Machine-learning estimates, not calculations

{"formula": "Im-3m W(110) on Cmcm BaPd(010)", "xc": "ML-predicted r²SCAN+rVV10", "ideal work of separation (W_sep) [J/m²]": 1.86}
{"formula": "tetragonal Sr4As2O(001) on top of cubic KCl(100)", "xc": "ML-predicted r²SCAN+rVV10", "ideal work of separation (W_sep) [J/m²]": 0.34}
{"formula": "monoclinic NdCuS2(001) on top of rhombohedral Bi2GeTe4(0001)", "xc": "ML-predicted r²SCAN+rVV10", "ideal work of separation (W_sep) [J/m²]": 0.3}
{"formula": "TiSi2-type RuAl2(001) on top of rhombohedral BaSiF6(11-20)", "xc": "ML-predicted r²SCAN+rVV10", "ideal work of separation (W_sep) [J/m²]": 0.46}
{"formula": "β-W(100) on top of TaN(10-10) (P-6m2)", "xc": "ML-predicted r²SCAN+rVV10", "ideal work of separation (W_sep) [J/m²]": 3.71}
{"formula": "orthorhombic Pd7Se4(100) on top of D03 LaMg3(100)", "xc": "ML-predicted r²SCAN+rVV10", "ideal work of separation (W_sep) [J/m²]": 3.28}
{"formula": "Cu(111)/TiAl-terminated Ti3AlC(111)", "xc": "ML-predicted r²SCAN+rVV10", "remark": "this method has passed no lab check, and failed one on pairs that react", "separation work [J/m²]": 3.69}
{"formula": "P-6m2 MoP(0001) on Fm-3m YSb(100)", "xc": "ML-predicted r²SCAN+rVV10", "ideal work of separation (W_sep) [J/m²]": 2.68}
{"formula": "I4/mcm Ta2Ni(211) on P6/mmm NbAu2(10-11)", "xc": "ML-predicted r²SCAN+rVV10", "ideal work of separation (W_sep) [J/m²]": 4.14}
{"formula": "tetragonal ThOTe(001) on top of tetragonal AgGaS2(101)", "xc": "ML-predicted r²SCAN+rVV10", "ideal work of separation (W_sep) [J/m²]": 0.3}
{"formula": "bcc Nb(110) on top of monoclinic HfS3(001)", "xc": "ML-predicted r²SCAN+rVV10", "remark": "this method failed a lab check: work of separation", "ideal work of separation (W_sep) [J/m²]": 3.08}
{"formula": "P41212 SiO2(001) on Pm-3m K3AuO(110)", "xc": "ML-predicted r²SCAN+rVV10", "ideal work of separation (W_sep) [J/m²]": 1.45}
{"formula": "P6/mmm MgB2(10-11) on Pnnm CuSe2(101)", "xc": "ML-predicted r²SCAN+rVV10", "ideal work of separation (W_sep) [J/m²]": 2}
{"formula": "cubic ZrN(100) on top of WC-type MoP(10-11)", "xc": "ML-predicted r²SCAN+rVV10", "ideal work of separation (W_sep) [J/m²]": 2.74}
{"formula": "tetragonal Ir3Si(101) on top of hexagonal MoC(10-10)", "xc": "ML-predicted r²SCAN+rVV10", "ideal work of separation (W_sep) [J/m²]": 4.32}
{"formula": "tetragonal PdHg(101) on top of hexagonal YCu5(10-10)", "xc": "ML-predicted r²SCAN+rVV10", "ideal work of separation (W_sep) [J/m²]": 2.67}